Compound  Symmetry  Case  Functional  Result
Si(SeO4)2  C2/m  at 300 K  ML-r2SCAN+rVV10  κ$_{L}$ (isotopically pure) 5.8 W m⁻¹ K⁻¹
As2O5  C2/c  temperature: 300  ML-r2SCAN+rVV10  average lattice thermal conductivity κ$_{L}$ at 300 K without isotope scattering (Boltzmann transport equation, r2SCAN) 13.5 W m⁻¹ K⁻¹
monoclinic Sb$_{3}$O$_{4}$Cl  P2/c  -  ML-r2SCAN+rVV10  average lattice thermal conductivity κ$_{L}$ at 300 K without isotope scattering (Boltzmann transport equation, r2SCAN) 1.32 W m⁻¹ K⁻¹
spinel HgCr$_{2}$O$_{4}$  -  -  ML-DFT (r2SCAN)  average lattice thermal conductivity κ$_{L}$ at 300 K without isotope scattering (Boltzmann transport equation, r2SCAN) 9.0 W m⁻¹ K⁻¹
NaGaGe28P4  F-43m  temperature: 300  ML-DFT (r2SCAN)  average lattice thermal conductivity κ$_{L}$ at 300 K without isotope scattering (Boltzmann transport equation, r2SCAN) 4.2 W m⁻¹ K⁻¹
PtSiO4  R32  temperature: 300  ML-DFT (r2SCAN)  average lattice thermal conductivity κ$_{L}$ at 300 K without isotope scattering (Boltzmann transport equation, r2SCAN) 39 W m⁻¹ K⁻¹
monoclinic CdZn$_{2}$S$_{3}$  Cc  at 300 K  ML-DFT (r2SCAN)  κ$_{L}$ (isotopically pure) 10.5 W m⁻¹ K⁻¹
cubic GeCd$_{6}$O$_{8}$  Fm-3m  -  ML-DFT (r2SCAN)  average lattice thermal conductivity κ$_{L}$ at 300 K without isotope scattering (Boltzmann transport equation, r2SCAN) 4.6 W m⁻¹ K⁻¹
orthorhombic MgRu$_{2}$H$_{6}$  Pnma  temperature: 300  ML-DFT (r2SCAN)  average lattice thermal conductivity κ$_{L}$ at 300 K without isotope scattering (Boltzmann transport equation, r2SCAN) 4.5 W m⁻¹ K⁻¹
hexagonal BS  P6$_{3}$/mmc  -  ML-r2SCAN+rVV10  average lattice thermal conductivity κ$_{L}$ at 300 K without isotope scattering (Boltzmann transport equation, r2SCAN) 188 W m⁻¹ K⁻¹
rhombohedral Mg$_{2}$BeN$_{2}$  R-3m  at 300 K  ML-DFT (r2SCAN)  κ$_{L}$ (isotopically pure) 29.3 W m⁻¹ K⁻¹
triclinic Sr$_{4}$HfN$_{4}$  P-1  temperature: 300  ML-DFT (r2SCAN)  average lattice thermal conductivity κ$_{L}$ at 300 K without isotope scattering (Boltzmann transport equation, r2SCAN) 3.02 W m⁻¹ K⁻¹
orthorhombic Cs$_{2}$LiGaAs$_{2}$  Ibam  temperature: 300  ML-r2SCAN+rVV10  average lattice thermal conductivity κ$_{L}$ at 300 K without isotope scattering (Boltzmann transport equation, r2SCAN) 1.85 W m⁻¹ K⁻¹
orthorhombic Sc$_{3}$CrTe$_{2}$Se$_{4}$  Pmmm  temperature: 300  ML-r2SCAN+rVV10  average lattice thermal conductivity κ$_{L}$ at 300 K without isotope scattering (Boltzmann transport equation, r2SCAN) 4.9 W m⁻¹ K⁻¹
orthorhombic Mg$_{11}$Zn$_{7}$N$_{12}$  Cmmm  at 300 K  ML-DFT (r2SCAN)  κ$_{L}$ (isotopically pure) 4.5 W m⁻¹ K⁻¹
Bi3AuO6  P2/m  at 300 K  ML-DFT (r2SCAN)  κ$_{L}$ (isotopically pure) 1.80 W m⁻¹ K⁻¹
tetragonal Pr$_{2}$MgO$_{4}$  I4/mmm  -  ML-DFT (r2SCAN)  average lattice thermal conductivity κ$_{L}$ at 300 K without isotope scattering (Boltzmann transport equation, r2SCAN) 5.1 W m⁻¹ K⁻¹
K3SbZn2Si2Te8  P222  temperature: 300  ML-DFT (r2SCAN)  average lattice thermal conductivity κ$_{L}$ at 300 K without isotope scattering (Boltzmann transport equation, r2SCAN) 0.49 W m⁻¹ K⁻¹
Ca3Sb4Cl2O9  P42/mbc  at 300 K  ML-DFT (r2SCAN)  κ$_{L}$ (isotopically pure) 2.04 W m⁻¹ K⁻¹
tetragonal KCl  P-42$_{1}$c  at 300 K  ML-r2SCAN+rVV10  κ$_{L}$ (isotopically pure) 2.45 W m⁻¹ K⁻¹
CsAlGeO4  I-4  at 300 K  ML-DFT (r2SCAN)  κ$_{L}$ (isotopically pure) 2.52 W m⁻¹ K⁻¹
cubic LaPtSb  F-43m  at 300 K  ML-DFT (r2SCAN)  κ$_{L}$ (isotopically pure) 1.28 W m⁻¹ K⁻¹
monoclinic Ag$_{2}$ZnP$_{2}$S$_{6}$  C2/c  at 300 K  ML-r2SCAN+rVV10  κ$_{L}$ (isotopically pure) 0.90 W m⁻¹ K⁻¹
triclinic AgAlS$_{2}$  P1  -  ML-r2SCAN+rVV10  average lattice thermal conductivity κ$_{L}$ at 300 K without isotope scattering (Boltzmann transport equation, r2SCAN) 0.81 W m⁻¹ K⁻¹